# Approximate values from a learned model for real and hypothetical materials (not first-principles results)

* tetragonal zirconium manganese rhodium fluoride (Zr$_2$MnRhF$_{14}$) (P-42m, no. 111): ML-r2SCAN and HSE06 ionic permittivity 5.0
* SrCo(PO4)2 (P-1): ML-r2SCAN+U and HSE06 ionic permittivity 7.9
* triclinic Si$_4$MoW$_3$S$_5$O$_{15}$ (P-1, no. 2): ML-r2SCAN ionic permittivity 2.99
* orthorhombic manganese nickel gold oxide (MnNiAu$_2$O$_5$) (Pmn2$_1$, no. 31): ML-r2SCAN ionic permittivity 3.90
* LiGe4N3 (Ima2): ML-r2SCAN and r2SCAN+rVV10 ionic permittivity 4.32
* tetragonal potassium calcium iron fluoride (KCa$_7$Fe$_4$F$_{23}$) (I4mm, no. 107): ML-r2SCAN+U+rVV10 and HSE06 ionic permittivity 6.6
* orthorhombic sodium indium telluride (NaInTe) (Pnma, no. 62): ML-r2SCAN ionic permittivity 12.7
* rhombohedral yttrium silver selenide (YAg$_3$Se$_3$) (R-3, no. 148): ML-r2SCAN ionic permittivity 10.3
* triclinic CaCo$_2$(AsO$_4$)$_2$ (P-1, no. 2): ML-r2SCAN+U and HSE06 ionic permittivity 7.7
* MgBe3Te4 (P-43m): ML-r2SCAN ionic permittivity 1.85
* monoclinic HgAs$_2$O$_6$ (C2, no. 5): ML-r2SCAN and r2SCAN+rVV10 ionic permittivity 7.0
* orthorhombic Ba$_6$Y$_2$Tl$_6$Cd$_3$S$_{15}$ (Pnma, no. 62): ML-r2SCAN and r2SCAN+rVV10 ionic permittivity 14.0